Machine-learning estimates, not calculations

YSe(100) [Fm-3m] on top of SrF2(111) [Fm-3m] was studied in ML-predicted r2SCAN+rVV10 (remark: this method failed a lab check: work of separation), where its work of separation W_sep equals 0.62 J m-2.

PrMg2(111) [Fd-3m] on top of Lu(0001) [P63/mmc] was studied in ML-predicted r2SCAN+rVV10, where its work of separation W_sep equals 2.15 J m-2.

Within ML-predicted r2SCAN+rVV10, Rh(110) [Fm-3m] on top of PdCu3(110) [Pm-3m] is found to have a work of separation W_sep of 5.01 J m-2.

P4/mmm NbIr(101) on Imm2 Cu2SnTe3(121) was studied in ML-predicted r2SCAN+rVV10, where its work of separation W_sep equals 2.22 J m-2.

Within ML-predicted r2SCAN+rVV10, Fm-3m LaH2(111) on Fm-3m Pd(100) is found to have a work of separation W_sep of 3.47 J m-2.

Zr2Se(010) [Pnnm] on top of AuZn(100) [Pm-3m] was studied in ML-predicted r2SCAN+rVV10, where its work of separation W_sep equals 2.69 J m-2.

Within ML-predicted r2SCAN+rVV10, P6/mmm VB2(10-12) on Fd-3m Si(110) (remark: this method failed a lab check: work of separation) is found to have a work of separation W_sep of 3.16 J m-2.

Within ML-predicted r2SCAN+rVV10, Rb2PbCl6(111) [Fm-3m] on top of Rb2PtS2(011) [Immm] is found to have a work of separation W_sep of 0.59 J m-2.

Al(110) [Fm-3m] on top of CoAsS(010) [Pca21] was studied in ML-predicted r2SCAN+rVV10 (remark: this method failed a lab check: work of separation), where its work of separation W_sep equals 1.56 J m-2.

TiSi-terminated Ti5Si3(10−11) (Mn5Si3 structure) covered by CuPd(110) was studied in ML-predicted r2SCAN+rVV10 (remark: this method has passed no lab check, and failed one on pairs that react), where its work of separation W_sep equals 3.78 J m-2.

Within ML-predicted r2SCAN+rVV10, YF3(101) [Pnma] on top of CaMg2As2(10-11) [P-3m1] is found to have a work of separation W_sep of 0.65 J m-2.

PbBrF(001) [P4/nmm] on top of KErTe2(10-11) [R-3m] was studied in ML-predicted r2SCAN+rVV10, where its work of separation W_sep equals 0.24 J m-2.

Within ML-predicted r2SCAN+rVV10, HoTl(110) [Pm-3m] on top of C(110) [Fd-3m] (remark: this method failed a lab check: work of separation) is found to have a work of separation W_sep of 3.27 J m-2.

Within ML-predicted r2SCAN+rVV10, I41/amd Sn(100) on F-43m CdS(110) (remark: this method failed a lab check: work of separation) is found to have a work of separation W_sep of 0.6 J m-2.

LaTaO4(100) [P21/c] on top of CaZrO3(100) [Pnma] was studied in ML-predicted r2SCAN+rVV10, where its work of separation W_sep equals 1.5 J m-2.

TaP(103) [I41md] on top of WC(10-11) [P-6m2] was studied in ML-predicted r2SCAN+rVV10, where its work of separation W_sep equals 3.5 J m-2.